ML estimates (not simulated directly)

| formula | symmetry | method | high-frequency dielectric constant |
|---|---|---|---|
| BaCa2BrF5 | P4/nmm | ML-HSE06 hybrid DFT | 2.54 |